{"formula": "W3Mo2Mn3Li3Ba2O24", "sg": "C2, no. 5", "xc": "ML-r2SCAN+U", "modulus of rigidity [GPa]": 48.0}
{"formula": "CuSr2O3", "sg": "Immm, no. 71", "xc": "ML-PBEsol+U", "static ε_r": 14.5}
{"formula": "V2Cu3O8", "sg": "C2/c, no. 15", "xc": "ML-DFT-r2SCAN", "bulk modulus B_0 [GPa]": 77}
{"formula": "SrCr3Ni7O20", "sg": "P21/c", "xc": "ML-r2SCAN+U", "bulk modulus B_0 [GPa]": 90}
{"formula": "Ba3B2S6", "sg": "C2/c, no. 15", "case": "K-on-Ba substitution (K_Ba), in the growth that favours it most", "xc": "ML-r2SCAN with HSE06 band edges", "remark": "further charges may be stable", "ΔH_f (E_F = E_VBM + E_g/2) [eV]": -0.35}
{"formula": "In0.0625Al0.9375N/GaN on In0.375Al0.625N(0001)", "xc": "ML-HSE06 + spin-orbit coupling", "remark": "this method failed a lab check", "valence band lineup (first layer measured from the second layer) [eV]": -0.45}
{"formula": "AlHf3O", "sg": "Cmcm, no. 63", "case": "(010)-oriented surface", "xc": "ML-DFT-r2SCAN", "WF [eV]": 3.63}
{"formula": "CaHfMg2InAu7", "sg": "I-43m", "case": "(111) surface", "xc": "ML-DFT-r2SCAN", "surface energy γ [J m-2]": 0.91}